Estimates, from a fitted model

Table. ML-estimated characteristic Debye temperature [K].
Rh7Si3: 375
Tb26Cs8Sn9: 157
KGe6Au4: 197
Cd0.02Zn0.98F2: 408
Tm7Ce2Au2: 156
LaGe6Pd: 266
ErCrP2: 390
Ta4GeNi: 328
Ag2HgF4: 144
YIrBi: 212
YbAsPt: 207
KPt2: 223
In2Sb: 135
Cs2Zn2Cl3: 160
CrGePt2: 190
Ru0.036Se2Rh0.324Ir0.58: 231